Estimates for ideal, clean interfaces

formula  theory  remark  W_sep [J/m²]
AuSn4(010) (Ccce)/V3B2(100) (P4/mbm) interface  ML-estimated r²SCAN+rVV10  -  3
Pm-3m Ba3SnO(111) on P63/mmc Pr(0001)  ML-estimated r²SCAN+rVV10  -  1.5
Si3Ge(112) (P-4m2) [diamond structure (110)]/CuBSe2(101) (I-42d) interface  ML-estimated r²SCAN+rVV10  -  1.4
Sc2S3(001) (Fddd)/HfO2(110) (Pca21) interface  ML-estimated r²SCAN+rVV10  -  1.8
Sn(110) (I41/amd)/BaSnO3(100) (Pm-3m) interface  ML-estimated r²SCAN+rVV10  this method failed a lab check: work of separation  1.3
Lu(0001) (P63/mmc)/AuZn(100) (Pm-3m) interface  ML-estimated r²SCAN+rVV10  -  3.7
Pm-3m ScPt3(110) on I4/mmm TiH2(101)  ML-estimated r²SCAN+rVV10  -  3.5
WB(001) (I41/amd)/Na(100) (Im-3m) interface  ML-estimated r²SCAN+rVV10  -  1.4